Machine-learning estimates, not calculations

Crystal; Method; Separation work [J m-2]
perovskite PrScO3(100) on orthorhombic Bi2S3(100); estimated r2SCAN+rVV10; 0.8
cubic RbH(110) on hexagonal MoSe2(0001); estimated r2SCAN+rVV10; 0.3
monoclinic CoGe(110) on hexagonal ScB2(11-20); estimated r2SCAN+rVV10; 3.9
Cmce BaSiN2(010) on R3c BiAlO3(11-20); estimated r2SCAN+rVV10; 0.8
monoclinic TaSe3(001) on D03 Fe3Al(111); estimated r2SCAN+rVV10; 2
P63/mmc Hf(10-10) on P6/mmm AlB2(10-12); estimated r2SCAN+rVV10; 4.4
body-centered tetragonal In(110) on B2 VTc(110); estimated r2SCAN+rVV10; 2.9
Fd-3m C(110) on Pnma LaLuO3(001); estimated r2SCAN+rVV10; 2.5